Approximate values from a learned model for materials that may not exist (not simulated directly):

* Bi12SiO20 in I23, Cs on O's site, in the growth that favours it most: ML-r2SCAN with HSE06 band edges (remark: further charges may be stable) energy of formation for net charge +1 with the electron chemical potential at the VBM 1.07 eV
* barium tetragermanate-type BaSi₄O₉ in P321, point defect Mo_Si, in the growth limit that most favours this defect: ML-r2SCAN with HSE06 band edges (remark: further charges may be stable) energy of formation for net charge +1 with the electron chemical potential at the VBM -1.82 eV
* pyrochlore Lu₂Sn₂O₇, point defect Zr_Lu, in the growth limit that most favours this defect: ML-r2SCAN with HSE06 band edges (remark: further charges may be stable) energy of formation for net charge +1 with the electron chemical potential at the VBM -2.18 eV
* ZrSc6Cu2SeS11 in Imm2, interstitial H, in the growth that favours it most: ML-r2SCAN with HSE06 band edges (remark: further charges may be stable) energy of formation for net charge +1 with the electron chemical potential at the VBM 0.45 eV
* Rh2O3(II)-type Ga₂O₃, point defect Rh_Ga, in the growth limit that most favours this defect: ML-r2SCAN with HSE06 band edges (remark: further charges may be stable) energy of formation for net charge +1 with the electron chemical potential at the VBM -1.33 eV
* ZnInSbTe in I-42m, point defect Te_Sb, in the growth limit that most favours this defect: ML-r2SCAN+rVV10 with HSE06 band edges (remark: further charges may be stable) energy of formation for net charge +1 with the electron chemical potential at the VBM -0.26 eV
* Ba₃ZnPdO₆ in R-3c, point defect F_O, in the growth limit that most favours this defect: ML-r2SCAN with HSE06 band edges (remark: further charges may be stable) energy of formation for net charge +1 with the electron chemical potential at the VBM -0.42 eV
* Mg₂NF in I4₁/amd, point defect O_N, in the growth limit that most favours this defect: ML-r2SCAN with HSE06 band edges (remark: further charges may be stable) energy of formation for net charge +1 with the electron chemical potential at the VBM -1.82 eV